A fitted model's guesses for known or invented materials (not simulated directly)

tetragonal ZrNb₃Zn [P4mm] by ML-r2SCAN → Drude plasma frequency calculated with r2SCAN 4.9 eV
rhombohedral KCa₂PuO₆ [R3] by ML-r2SCAN+U+rVV10 → bulk modulus K 79 GPa
In [Fd-3m], dilute Zr solute by ML-r2SCAN → enthalpy of dissolution of the solute from its elemental form 0.0 eV
monoclinic KCr₃Ni₄B₂PbO₁₄ [Pm] by ML-r2SCAN+U → effective mass of a hole (m*_h) 6 m_0
tetragonal MgNbPd₂ [P4/mmm] by ML-r2SCAN → intraband plasma frequency 5.5 eV
a-Sn₀.₁₄As₀.₁₆Se₀.₆₅S₀.₀₅ by ML-r2SCAN+rVV10 (remark: a learned potential made the glass) → density 4.5 g/cm³
orthorhombic Ho₂In₃BS₉ [Pmn2₁] by ML-r2SCAN+rVV10 → effective mass of a hole (m*_h) 2.7 m_0
TlCr23O34 [Amm2] by ML-HSE06 (remark: without LO-TO splitting) → maximum zone-center phonon frequency (no LO-TO splitting) 735 cm^-1